Approximate values from a learned model for materials that may not exist.

| crystal | symmetry | method | remark | predicted band gap [eV] |
|---|---|---|---|---|
| B2 O7 Sb2 Sr1 | P63/m, No. 176 | ML-r2SCAN+rVV10 | - | 3.24 |
| Ag3 Cl24 Cs8 K1 Sb4 | Fm-3m, No. 225 | ML-r2SCAN+rVV10 | - | 1.81 |
| H1 K1 O10 P3 Y1 | P-1, No. 2 | ML-r2SCAN meta-GGA | - | 6.36 |
| Br3 F12 Ge6 Mn1 Sc1 | Pm-3m, No. 221 | ML-r2SCAN meta-GGA | - | 2.73 |
| Bi9 Ge1 Pt6 Sb2 | R-3, No. 148 | ML-r2SCAN meta-GGA | - | 0.00 |
| ordered Mg0.75Cd0.25S | R-3m, No. 166 | ML-TASK | - | 3.40 |
| Bi1 In2 S4 | R-3m, No. 166 | ML-r2SCAN meta-GGA | - | 0.00 |
| LiScNb2Fe4P4 | Pmma | ML-r2SCAN meta-GGA | - | 0.00 |
| Ga2 Ir5 Ni1 | Pbam, No. 55 | ML-r2SCAN meta-GGA | - | 0.00 |
| ErPt3Ga2 | P63/mmc | ML-r2SCAN meta-GGA | 4f levels left out | 0.00 |
| Ge6 Os3 Ta4 Ti2 | C2/m, No. 12 | ML-GGA-PBEsol | - | 0.00 |
| Ga3 Ru2 Y1 | Cmcm, No. 63 | ML-r2SCAN meta-GGA | - | 0.00 |